hexagonal AgNiSr₂P₂ (P6̄m2, No. 187); ML-r2SCAN meta-GGA; shear modulus of elasticity 40.4 GPa